# A fitted model's guesses for materials that may not exist

With ML-r²SCAN, we obtain for La4S3 (I-43d) a ρ(300 K) of 147 μΩ·cm. Calculations on Y5C3P (C2/m, No. 12) with ML-r²SCAN yield a ρ(300 K) of 145 μΩ·cm. Calculations on SMgAl (P-62m, No. 189) with ML-r²SCAN yield a ρ(300 K) of 37.2 μΩ·cm. Calculations on K8Zr18N27 (P-3m1) with ML-r²SCAN yield a ρ(300 K) of 101 μΩ·cm. Calculations on NaBa2Te4 (P2/m, No. 10) with ML-PBEsol yield a ρ(300 K) of 48 μΩ·cm. Calculations on PdPtSe2 (P42/mmc) with ML-PBEsol yield a ρ(300 K) of 47 μΩ·cm. With ML-r²SCAN, we obtain for Sc6TeP2N (Cmcm, No. 63) a ρ(300 K) of 84 μΩ·cm. With ML-r²SCAN, we obtain for HfTiAl2 (I4/mmm, No. 139) a ρ(300 K) of 22.3 μΩ·cm. With ML-r²SCAN, we obtain for BaCa2Mg9 (R-3m) a ρ(300 K) of 24.3 μΩ·cm. With ML-r²SCAN, we obtain for Fe18C5 (P312, No. 149) a ρ(300 K) of 81 μΩ·cm. With ML-r²SCAN, we obtain for Ta2NbS6 (Cmcm, No. 63) a ρ(300 K) of 143 μΩ·cm. With ML-r²SCAN, we obtain for Si3Ge3Ru7N4 (Im-3m, No. 229) a ρ(300 K) of 62 μΩ·cm. With ML-PBEsol, we obtain for ZnCu6SiNi4 (C2/m, No. 12) a ρ(300 K) of 6.2 μΩ·cm. With ML-r²SCAN, we obtain for Pd4ScBi3 (R3) a ρ(300 K) of 45.9 μΩ·cm. With ML-r²SCAN, we obtain for PrNi2Sn2 (I4/mmm) a ρ(300 K) of 24.2 μΩ·cm. With ML-PBEsol, we obtain for Zr3WC4 (R-3m) a ρ(300 K) of 41.6 μΩ·cm. With ML-PBEsol, we obtain for Y8Ge3Sb9Pt4 (P-1, No. 2) a ρ(300 K) of 57 μΩ·cm. With ML-r²SCAN, we obtain for Hf2NC (P6_3/mmc, No. 194) a ρ(300 K) of 17.1 μΩ·cm. With ML-PBEsol + SOC, we obtain for PdCa (R-3m, No. 166) a ρ(300 K) of 11.0 μΩ·cm. Calculations on CoNSe (C2/m, No. 12) with ML-r²SCAN yield a ρ(300 K) of 51 μΩ·cm. With ML-r²SCAN, we obtain for Ta4Ir5Ga (C2/m, No. 12) a ρ(300 K) of 49 μΩ·cm. Calculations on Sc5AsNi4 (Im-3m) with ML-PBEsol yield a ρ(300 K) of 23.8 μΩ·cm. Calculations on Nb6Fe3Pd2Rh (P4/mmm, No. 123) with ML-r²SCAN yield a ρ(300 K) of 38.5 μΩ·cm. With ML-PBEsol, we obtain for Co3Zn2 (R-3m, No. 166) a ρ(300 K) of 9.1 μΩ·cm. Calculations on Ti5V5Ga4Si2 (Pm, No. 6) with ML-PBEsol + SOC yield a ρ(300 K) of 135 μΩ·cm. With ML-r²SCAN, we obtain for Mo3BeB5 (R32, No. 155) a ρ(300 K) of 16.4 μΩ·cm. With ML-PBEsol + SOC, we obtain for Nb2PdS6 (P1, No. 1) a ρ(300 K) of 104 μΩ·cm. With ML-r²SCAN, we obtain for Cu4Al (P213) a ρ(300 K) of 17.0 μΩ·cm. Calculations on Y4Zn3FeC3N (P4/mmm, No. 123) with ML-r²SCAN yield a ρ(300 K) of 48 μΩ·cm. Calculations on NbNi16Bi7O48 (P3m1, No. 156) with ML-PBEsol yield a ρ(300 K) of 54 μΩ·cm. Calculations on Pd3B2 (Pnnm, No. 58) with ML-r²SCAN yield a ρ(300 K) of 17.8 μΩ·cm. With ML-r²SCAN, we obtain for MgPdPt4As (P4/mmm, No. 123) a ρ(300 K) of 12.0 μΩ·cm.